## Sr2CrO4 (Pna2_1), Sr_{Cr}, in the growth that favours it most
ML-r2SCAN with HSE06 band edges results
remark: further charges may be stable
formation energy with Fermi level in mid gap: 3.58 eV

## Ca6PrYAu8 (Im-3m)
ML-r²SCAN results
plasma frequency: 5.46 eV

## La4Mn7Al42Ir3 (I-4)
ML-r²SCAN results
phonon-limited resistivity at 300 K: 113 μΩ cm

## amorphous Si86Ca14 oxide
ML-r2SCAN with HSE06's shift results
remark: a learned potential made the glass; this method failed a lab check
predicted Tauc gap: 7.01 eV